Estimated by a model fitted to DFT

h-boron nitride, (B_{N} + Ag_{B}) complex by estimated hybrid DFT (HSE06) → binding energy (energy cost of separating the pair) for Fermi energy at mid-gap 3.17 eV
rutile GeO2 (space group P42/mnm), Be on Ge's site next to Na on Ge's site by ML-predicted hybrid DFT (HSE06) → binding energy (energy cost of separating the pair) for neutral pair from neutral constituents 1.97 eV
gallium mononitride (GaN), (V_{N} + Na_{Ga}) complex by surrogate hybrid DFT (HSE06) → binding energy (energy cost of separating the pair) for Fermi energy at the valence band edge 2.06 eV
gallium monoarsenide (GaAs), (Hf_{Ga} + Ge_{Ga}) complex by ML-predicted hybrid DFT (HSE06) → binding energy (energy cost of separating the pair) for Fermi energy at the valence band edge -0.27 eV
rutile (titanium(IV) oxide), (Li_{Ti} + Ca_{Ti}) complex by ML-hybrid DFT (HSE06) → binding energy (energy cost of separating the pair) for Ca_{Ti}[0] + Li_{Ti}[−] + h⁺ ⇌ (Ca_{Ti}-Li_{Ti})[0] 1.01 eV
wurtzite BeO (space group P63mc), B on Be's site next to interstitial Cl by ML-hybrid DFT (HSE06) → binding energy (energy cost of separating the pair) for Fermi energy at the conduction band edge -0.46 eV
sinoite (disilicon dinitride oxide), (V_{O} + Cl_{N}) complex by ML-estimated hybrid DFT (HSE06) → binding energy (energy cost of separating the pair) for Cl_{N}[+] + V_{O}[0] ⇌ (Cl_{N}-V_{O})[+] 0.97 eV
α-aluminum(III) oxide (space group R-3c, rhombohedral), vanadium interstitial neighboring Mn substituting for Al by ML-predicted hybrid DFT (HSE06) → binding energy (energy cost of separating the pair) for neutral pair from neutral constituents 4.21 eV
indium gallium zinc oxide (InGaZnO4) (space group P2/m, monoclinic), (F_{O} + Be_{Ga}) complex, modeled as an ordered alloy by ML-estimated hybrid DFT (HSE06) → binding energy (energy cost of separating the pair) for neutral pair from neutral constituents 3.09 eV
β-trisilicon tetranitride, (V_{N} + Be_{Si}) complex by ML-predicted hybrid DFT (HSE06) → binding energy (energy cost of separating the pair) for Be_{Si}[0] + V_{N}[+] ⇌ (Be_{Si}-V_{N})[+] 3.72 eV
indium monophosphide (InP), (F_{P} + Al_{In}) complex by ML-predicted hybrid DFT (HSE06) → binding energy (energy cost of separating the pair) for Al_{In}[0] + F_{P}[0] ⇌ (Al_{In}-F_{P})[0] 0.36 eV
4H-carborundum (space group P6_3mc, hexagonal), (La_{C} + F_{C}) complex by surrogate hybrid DFT (HSE06) → binding energy (energy cost of separating the pair) for Fermi energy at mid-gap 2.26 eV
2H-moly disulfide (space group P6_3/mmc, hexagonal), (O_{S} + Ga_{S}) complex by ML-estimated hybrid DFT (HSE06) → binding energy (energy cost of separating the pair) for Fermi energy at the conduction band edge 0.21 eV
monoclinic HfO2 (space group P21/c), interstitial Cu next to interstitial Fe by ML-hybrid DFT (HSE06) → binding energy (energy cost of separating the pair) for Cu_{i}[2+] + Fe_{i}[+] ⇌ (Cu_{i}-Fe_{i})[3+] -0.07 eV
zinc monoxide (ZnO), (C_{i} + S_{O}) complex by surrogate hybrid DFT (HSE06) → binding energy (energy cost of separating the pair) for Fermi energy at the valence band edge 0.03 eV
antiferrodistortive strontium titanium trioxide, (Zr_{Sr} + Si_{Sr}) complex by surrogate hybrid DFT (HSE06) → binding energy (energy cost of separating the pair) for Si_{Sr}[2+] + Zr_{Sr}[2+] ⇌ (Si_{Sr}-Zr_{Sr})[4+] 0.25 eV